Within ML-r2SCAN, Ba3CoIr2Pt9 (Pm-3m, cubic) is found to have a C_abs/V of a small sphere in water (700–1350 nm) of 4.46 μm²/μm³.

CsMnRuGe2 (I-4m2, tetragonal) was studied in ML-r2SCAN, where its C_abs/V of a small sphere in water (700–1350 nm) equals 6.17 μm²/μm³.

Within ML-r2SCAN, Ta6CoSi (Pm-3, cubic) is found to have a C_abs/V of a small sphere in water (700–1350 nm) of 3.05 μm²/μm³.

Nb12Ge3Sb (Pmmm, orthorhombic) was studied in ML-r2SCAN, where its C_abs/V of a small sphere in water (700–1350 nm) equals 4.08 μm²/μm³.

Within ML-r2SCAN, Ca4Np14Zn6Ga21Se6O9 (R-3m, rhombohedral) is found to have a C_abs/V of a small sphere in water (700–1350 nm) of 4.93 μm²/μm³.

Ta2InTe4Pd2Au3 (P21/c, monoclinic) was studied in ML-r2SCAN+rVV10, where its C_abs/V of a small sphere in water (700–1350 nm) equals 4.89 μm²/μm³.

Within ML-r2SCAN, Ho2Be5Sn (Cmcm, orthorhombic) is found to have a C_abs/V of a small sphere in water (700–1350 nm) of 6.49 μm²/μm³.

Sr4ZnCo3Ag4 (P-1, triclinic) was studied in ML-r2SCAN, where its C_abs/V of a small sphere in water (700–1350 nm) equals 6.41 μm²/μm³.

La2CoIn3 (Im-3, cubic) was studied in ML-r2SCAN, where its C_abs/V of a small sphere in water (700–1350 nm) equals 4.52 μm²/μm³.

MnIr2Zn (P4/mmm, tetragonal) was studied in ML-r2SCAN, where its C_abs/V of a small sphere in water (700–1350 nm) equals 4.32 μm²/μm³.

Ba2NiPt (R3m) was studied in ML-r2SCAN+rVV10, where its C_abs/V of a small sphere in water (700–1350 nm) equals 8.8 μm²/μm³.

CaMg3Ga2 (C2/m) was studied in ML-r2SCAN, where its C_abs/V of a small sphere in water (700–1350 nm) equals 4.57 μm²/μm³.

Sr3Y20Co4S13 (Cmm2, orthorhombic) was studied in ML-r2SCAN, where its C_abs/V of a small sphere in water (700–1350 nm) equals 9.1 μm²/μm³.

BaY5Si2Bi4 (R-3m, rhombohedral) was studied in ML-r2SCAN+rVV10, where its C_abs/V of a small sphere in water (700–1350 nm) equals 5.01 μm²/μm³.

Within ML-r2SCAN, Y3Zn3Ni3Pd7 (I-4m2, tetragonal) is found to have a C_abs/V of a small sphere in water (700–1350 nm) of 4.88 μm²/μm³.

LiIn4SbPd4 (P-3m1, trigonal) was studied in ML-r2SCAN, where its C_abs/V of a small sphere in water (700–1350 nm) equals 5.15 μm²/μm³.

La4Ge3P3Ir2 (Cmmm, orthorhombic) was studied in ML-r2SCAN, where its C_abs/V of a small sphere in water (700–1350 nm) equals 5.64 μm²/μm³.

Within ML-r2SCAN, Cu2AgB (R3m, rhombohedral) is found to have a C_abs/V of a small sphere in water (700–1350 nm) of 3.65 μm²/μm³.

CaPd4P2 (P42/mnm, tetragonal) was studied in ML-r2SCAN, where its C_abs/V of a small sphere in water (700–1350 nm) equals 5.22 μm²/μm³.

MgMnGa4 (Fm-3m, cubic) was studied in ML-r2SCAN, where its C_abs/V of a small sphere in water (700–1350 nm) equals 3.41 μm²/μm³.

Within ML-r2SCAN, Hf12ZnCu3Ru2Au6 (P321) is found to have a C_abs/V of a small sphere in water (700–1350 nm) of 5.15 μm²/μm³.

Within ML-r2SCAN, In31SiN32 (Pm-3m, cubic) is found to have a C_abs/V of a small sphere in water (700–1350 nm) of 3.21 μm²/μm³.

La6Nb2Ni6Ge3As5 (P3m1, trigonal) was studied in ML-r2SCAN, where its C_abs/V of a small sphere in water (700–1350 nm) equals 5.17 μm²/μm³.

Y2Ag5Au4 (Fmmm, orthorhombic) was studied in ML-r2SCAN, where its C_abs/V of a small sphere in water (700–1350 nm) equals 4.91 μm²/μm³.

Within ML-r2SCAN, Zr2Pt9Ag (P4/mmm, tetragonal) is found to have a C_abs/V of a small sphere in water (700–1350 nm) of 3.79 μm²/μm³.

Within ML-r2SCAN, Ni9Al2Si (P4/mmm) is found to have a C_abs/V of a small sphere in water (700–1350 nm) of 2.81 μm²/μm³.

SrMn3Cu8SiNi27 (Cmcm, orthorhombic) was studied in ML-r2SCAN, where its C_abs/V of a small sphere in water (700–1350 nm) equals 4.15 μm²/μm³.

Within ML-r2SCAN, Zr4Hg4C3 (P-3m1, trigonal) is found to have a C_abs/V of a small sphere in water (700–1350 nm) of 5.20 μm²/μm³.

Within ML-r2SCAN, SrMoMnO2 (I-4m2, tetragonal) is found to have a C_abs/V of a small sphere in water (700–1350 nm) of 7.53 μm²/μm³.

Within ML-r2SCAN, Y5Sc4Ag4 (I4/m, tetragonal) is found to have a C_abs/V of a small sphere in water (700–1350 nm) of 5.85 μm²/μm³.

SrCu6In6 (Immm, orthorhombic) was studied in ML-r2SCAN, where its C_abs/V of a small sphere in water (700–1350 nm) equals 3.64 μm²/μm³.

Ca2PtCu (R-3, rhombohedral) was studied in ML-r2SCAN, where its C_abs/V of a small sphere in water (700–1350 nm) equals 8.53 μm²/μm³.